Predictions of a model fitted to DFT (not calculations).

* Mo(110) on B-ended HfB2(0001) (aluminium diboride structure): ML-r2SCAN+rVV10 (remark: this method failed a lab check) work of separation 6.12 J/m²
* TiN(001) on Mo2C(101) (ζ-Fe2N structure): ML-r2SCAN+rVV10 (remark: this method failed a lab check) work of separation 3.00 J/m²
* Pt (001)/K-terminated cubic perovskite-type KMgF₃ (001): ML-r2SCAN+rVV10 (remark: this method failed a lab check) work of separation 0.40 J/m²
* Ca(001) on Mo-ended MoB2(0001) (rhombohedral MoB2 structure): ML-r2SCAN+rVV10 (remark: this method failed a lab check) work of separation 2.14 J/m²
* Li (110)/CuAl2-type Ni₂B (101): ML-r2SCAN+rVV10 (remark: this method failed a lab check) work of separation 2.68 J/m²
* Ni(001) on PbWO4(001) (scheelite structure): ML-r2SCAN+rVV10 (remark: this method failed a lab check) work of separation 1.18 J/m²
* Mg(0001) on SrO-ended SrTiO3(001) (cubic perovskite structure): ML-r2SCAN+rVV10 (remark: this method failed a lab check) work of separation 0.73 J/m²
* Rh(001) on BaO(001) (rock salt structure): ML-r2SCAN+rVV10 (remark: this method failed a lab check) work of separation 1.28 J/m²
* Bi (0001)/delafossite-type PtCoO₂ (01−12): ML-r2SCAN+rVV10 (remark: this method failed a lab check) work of separation 0.93 J/m²
* Sn (100)/Fe2P-type Pd₂Si (10−11): ML-r2SCAN+rVV10 (remark: this method failed a lab check) work of separation 1.79 J/m²
* Pt (001)/V-terminated 211 MAX-type V₂AlC (0001): ML-r2SCAN+rVV10 (remark: this method failed a lab check) work of separation 6.34 J/m²
* Zn (0001)/rock salt-type TiC (001): ML-r2SCAN+rVV10 (remark: this method failed a lab check) work of separation 1.53 J/m²